Machine-learning estimates, not calculations

- Pm-3m HoTl(111) on Pmmn Cu3Al(100): surrogate r2SCAN+rVV10 work of separation W_sep 2.3 J/m²
- tetragonal NbP(001) deposited on cubic Au(100): surrogate r2SCAN+rVV10 work of separation W_sep 3.7 J/m²
- cubic LaZn(110) deposited on hexagonal Ti5Si3(10-10): surrogate r2SCAN+rVV10 work of separation W_sep 2.9 J/m²
- orthorhombic NiSi(001) deposited on cubic YNi2(100): surrogate r2SCAN+rVV10 work of separation W_sep 3.7 J/m²
- W(111) [Im-3m] deposited on tetragonal SrWO4(001): surrogate r2SCAN+rVV10 (remark: this method failed a lab check: work of separation) work of separation W_sep 1.8 J/m²
- cubic ScSb(100) deposited on hexagonal Co(10-10): surrogate r2SCAN+rVV10 work of separation W_sep 2.4 J/m²
- tetragonal VNi3(112) deposited on cubic BP(110): surrogate r2SCAN+rVV10 (remark: this method failed a lab check: work of separation) work of separation W_sep 3.6 J/m²
- cubic BaSnO3(100) deposited on tetragonal AgGaSe2(101): surrogate r2SCAN+rVV10 work of separation W_sep 0.7 J/m²
- cubic V(111) deposited on orthorhombic CrB(010): surrogate r2SCAN+rVV10 work of separation W_sep 5.6 J/m²
- Pm-3m RuAl(100) on Ccce AuSn4(010): surrogate r2SCAN+rVV10 work of separation W_sep 4.1 J/m²
- rhombohedral PtCoO2(0001) deposited on orthorhombic Y3TaO7(110): surrogate r2SCAN+rVV10 (remark: this method failed a lab check: work of separation) work of separation W_sep 2.7 J/m²
- rhombohedral LiPb(11-20) deposited on tetragonal Ir3Si(101): surrogate r2SCAN+rVV10 work of separation W_sep 2.5 J/m²
- monoclinic TaSe3(001) deposited on orthorhombic CoB(110): surrogate r2SCAN+rVV10 work of separation W_sep 1.7 J/m²
- tetragonal Ta2Si(101) deposited on tetragonal Y2BiO2(103): surrogate r2SCAN+rVV10 work of separation W_sep 2 J/m²
- tetragonal La2Pd2O5(100) deposited on cubic AlAs(110): surrogate r2SCAN+rVV10 work of separation W_sep 1.5 J/m²
- orthorhombic OsAs2(101) deposited on SnSe(010) [Cmcm]: surrogate r2SCAN+rVV10 work of separation W_sep 1.3 J/m²
- P63/mmc Hf2S(0001) on Fm-3m PbSe(111): surrogate r2SCAN+rVV10 (remark: this method failed a lab check: work of separation) work of separation W_sep 3 J/m²
- tetragonal Co2B(101) deposited on orthorhombic Cu2HgSiS4(010): surrogate r2SCAN+rVV10 (remark: this method failed a lab check: work of separation) work of separation W_sep 1.6 J/m²
- C2/m Nb6C5(11-1) on F-43m ZnS(110): surrogate r2SCAN+rVV10 (remark: this method failed a lab check: work of separation) work of separation W_sep 2 J/m²
- tetragonal AgGaSe2(101) deposited on orthorhombic OsSb2(010): surrogate r2SCAN+rVV10 work of separation W_sep 0.7 J/m²
- tetragonal Pd4Se(100) deposited on monoclinic Ca3WO6(10-1): surrogate r2SCAN+rVV10 (remark: this method failed a lab check: work of separation) work of separation W_sep 1.3 J/m²
- cubic Ni(100) deposited on cubic ThN(100): surrogate r2SCAN+rVV10 work of separation W_sep 3.1 J/m²
- P63/mmc Lu(10-11) on I41/a CaWO4(101): surrogate r2SCAN+rVV10 (remark: this method failed a lab check: work of separation) work of separation W_sep 1.5 J/m²
- rhombohedral Sb(0001) deposited on hexagonal BaAl2O4(0001): surrogate r2SCAN+rVV10 (remark: this method failed a lab check: work of separation) work of separation W_sep 0.5 J/m²
- hexagonal NiAs(10-10) deposited on cubic CdS(100): surrogate r2SCAN+rVV10 (remark: this method failed a lab check: work of separation) work of separation W_sep 0.9 J/m²
- W-ended WC(0001) (tungsten carbide type) with a Co(0001) overlayer: surrogate r2SCAN+rVV10 (remark: this method has passed no lab check, and failed one on pairs that react) work of separation W_sep 5.4 J/m²
- tetragonal CoGa3(100) deposited on cubic PbSe(110): surrogate r2SCAN+rVV10 (remark: this method failed a lab check: work of separation) work of separation W_sep 1 J/m²
- tetragonal FePt(001) deposited on cubic GaAs(111)B: surrogate r2SCAN+rVV10 (remark: this method failed a lab check: work of separation) work of separation W_sep 3 J/m²
- hexagonal Pd2Si(10-10) deposited on tetragonal ZrGeO4(112): surrogate r2SCAN+rVV10 (remark: this method failed a lab check: work of separation) work of separation W_sep 2.1 J/m²
- Pnma Nb2C(100) on Fm-3m BaTe(100): surrogate r2SCAN+rVV10 (remark: this method failed a lab check: work of separation) work of separation W_sep 1.6 J/m²
- cubic ThTe(111) deposited on cubic K2SiF6(111): surrogate r2SCAN+rVV10 (remark: this method failed a lab check: work of separation) work of separation W_sep 0.7 J/m²
- orthorhombic Cu3Al(100) deposited on rhombohedral RbSmSe2(10-14): surrogate r2SCAN+rVV10 (remark: this method failed a lab check: work of separation) work of separation W_sep 0.8 J/m²